Surrogate-model predictions

compound & functional & work of interfacial separation [J/m2] \\
\hline
Ca(111) on cubic TaN(100) & ML-estimated r2SCAN+rVV10 & 1.46 \\
C2/m TaAs2(10-1) on P63/mmc AuSn(10-11) & ML-estimated r2SCAN+rVV10 & 1.22 \\
Cu$_{3}$Sn(100) on TiTe$_{2}$(0001) & ML-estimated r2SCAN+rVV10 & 0.79 \\
Nb$_{2}$AlC(0001) on LuIr$_{2}$(111) & ML-estimated r2SCAN+rVV10 & 5.91 \\